Machine-learning estimates for known or invented materials.

ML-HSE06 + spin-orbit coupling predicts that the In0.5Ga0.5As0.4375P0.5625/SiGe (Ge content 59.375%) heterojunction, (001) orientation, at the in-plane lattice constant of GaAs (remark: this method failed a lab check) has a conduction band discontinuity ΔEc (positive if higher in Si0.40625Ge0.59375) of -0.07 eV.

ML-r2SCAN meta-GGA predicts that Mg3LaF2 (P6/mmm) has a bulk modulus of 52 GPa.

ML-HSE06 hybrid DFT gives SiFe4O8 (R-3m) a ΔHf of -1.88 eV per atom.

ML-r2SCAN meta-GGA gives a neutral B vacancy in NbB12 (Fm-3m) (B-rich) a ΔEf of 2.00 eV.

ML-r2SCAN with HSE06's shift gives amorphous Hf–Ti–Si–O (20.3 at.% Hf, 8.7 at.% Ti, 4.3 at.% Si and 66.7 at.% O) (remark: a learned potential made the glass; this method failed a lab check) a predicted optical band gap Eg from the Tauc plot of 4.35 eV.

ML-r2SCAN meta-GGA gives PbRhCu6 (Fm-3m) a predicted bandgap energy of 0.00 eV.

ML-r2SCAN meta-GGA predicts that β-TaBiO4 has an electron effective mass of 1.38 m₀.

ML-HSE06 + spin-orbit coupling predicts that the SiGe (Ge content 25%)/Zn0.25Cd0.75S0.8125Se0.1875 heterojunction, (001) orientation, at the in-plane lattice constant of Si0.625Ge0.375 (remark: this method failed a lab check) has a conduction band discontinuity ΔEc (positive if higher in Zn0.25Cd0.75S0.8125Se0.1875) of -0.21 eV.

ML-r2SCAN+rVV10 predicts that C14H10N2OS (Pc) has a rigidity modulus of 5.4 GPa.

ML-HSE06 hybrid DFT gives the (011) facet of TaY3O7 (C222_1) (from the bulk band edges) an ionization energy of 7.17 eV.

ML-r2SCAN meta-GGA gives the (21-30) facet of Mo2Co3Si3C (P6_3/mcm) a γ_surf of 2.35 J/m².

ML-HSE06 hybrid DFT gives Li incorporated on the Ca sublattice in V2CaO6 (C2/m) (remark: further charges may be stable) a (1-/0) level relative to the valence band maximum of 0.89 eV.

ML-r2SCAN with HSE06 band edges gives IrSn on 3C-SiC(110) (remark: this method failed a lab check) an electron barrier height of 0.73 eV.

ML-r2SCAN meta-GGA predicts that Y6In2CN2 (Cmcm) has a ΔHf of -1.05 eV per atom.

ML-r2SCAN, quasi-harmonic to first order predicts that CoSrF4 (C2/m) has a mean linear thermal expansion coefficient at 300 K from r2SCAN of 17.4 ppm/K.

ML-r2SCAN meta-GGA gives a Ni3Sn4 contact on β-Ga2O3(010) an interface energy of 1.52 J/m².